{"compound": "In₄CoFe₃", "space_group": "C2/m", "method": "ML-r²SCAN", "plasma frequency [eV]": 3.41}
{"compound": "Cr₂CeSe₂S₂", "space_group": "Cm", "method": "ML-r²SCAN", "bulk modulus [GPa]": 66}
{"compound": "Cr solute in Ni at 500 K", "method": "ML-r²SCAN", "free energy of segregation to grain boundaries [eV]": -0.19}
{"compound": "monolayer WSSe (Se side down) on Au(110)", "method": "ML-r2SCAN+rVV10", "unrelaxed work of separation [J/m²]": 0.73}
{"compound": "Y₃₂Mo₂₈Zr₂₄Al₁₆ metallic glass", "method": "ML-r²SCAN", "remark": "a learned potential made the glass", "density [g/cm³]": 5.91}
{"compound": "In₃AgTi₄", "space_group": "I4/mmm", "method": "ML-r²SCAN", "bulk modulus [GPa]": 104}
{"compound": "RaZnSbO", "space_group": "P1", "method": "ML-r2SCAN+rVV10", "formation energy [eV per atom]": -1.48}
{"compound": "CrB/β-Ga₂O₃(001) Schottky junction", "method": "ML-r²SCAN", "interface energy [J/m²]": 2.68}